In place of calculations or measurements, all entries below give a machine-learned model's estimate of what the named method would yield. Some random noise has been added.

Property: trapping energy (energy released when the neutral cluster binds one more neutral interstitial); system: a single ZnV defect in silicon after capturing the Zr interstitial; ML-HSE06 value: 2.8 eV.
Our ML-r2SCAN+rVV10 estimate of the relaxed work of separation (cost per unit area of detaching the film, with the impurity on the more favourable face) for W(110) on LaPO4(010) (monazite structure) with Cl at a dose of 7.0e14 cm^-2 trapped beneath the film (remark: this method failed a lab check: a work of adhesion's change between two substrates) is about 0.1 J/m2.
For a film of Cd(0001) on HfO2(001) (baddeleyite structure) with 3.8 Cl atoms per square nanometre at the interface (remark: this method failed a lab check: a work of adhesion's change between two substrates), the ML-r2SCAN+rVV10 relaxed interfacial work of separation is 0.79 J/m2.
For the Al_Si substitutional defect at an interface site in the V5Si3 (relaxed from COD 1539602)/SiGe(110) stack (remark: an idealized interface), the ML-r2SCAN dopant segregation energy is -0.9 eV.
We consider the NiAl(110)/N-ended TaN(11-21) (ε-TaN structure) interface with P at 0.50 monolayer coverage (remark: not checked against measurements), for which the ML-r2SCAN work of separation (relaxed separated slabs minus the joined interface, per unit area, with the impurity on its preferred side) is 1.8 J/m².
For a defect pair in SiGe (F-43m) with the F-on-Ge substitution next to Ta at an interstitial site (remark: all defects neutral), ML-HSE06 gives the pairwise binding energy as about 2.8 eV.
Going by ML-HSE06, the defect-pair binding energy (all species neutral, positive for attraction) for a vacancy on the Ga sublattice and F at an interstitial site in adjacent positions in the zinc-blende GaAs lattice should be 1.7 eV.
In the ML-r2SCAN description of an interstitial O atom at the Ge(110) face beneath a layer of Lu3Si5 (remark: an idealized interface), the interfacial segregation energy (energy at the preferred interface site, taking the semiconductor interior as zero) is -4.4 eV.
Method: ML-r2SCAN; property: work of separation (relaxed, with the impurity staying on whichever surface gives the lower energy); structure: the Mo(110)/C-ended ζ-Fe2N-type W2C(110) stack with a sheet density of 5.0e14 F atoms per cm² between the layers (remark: not checked against measurements); value: about 1.8 J/m².
If ML-HSE06 is used for a cluster of two Zn and two P substituted next to a vacancy in Si (Fd-3m) (remark: all defects neutral), the resulting total binding energy is 7.24 eV.
Next is an interface between Sc5Si3 and SiGe(001) containing interstitial N (remark: an idealized interface), where ML-r2SCAN puts the segregation energy per dopant atom at -2.5 eV.
For the defect in germanium made by adding an interstitial Ta atom to the vacancy-centred Se2V cluster, the ML-HSE06 trapping energy (energy released when the neutral cluster binds one more neutral interstitial) is about 2.1 eV.
